Q: What does ML-r2SCAN+rVV10 give for amorphous Al83Zn11Si6 oxide (remark: a learned potential made the glass)?
A: The Young's modulus (Y) is 146 GPa.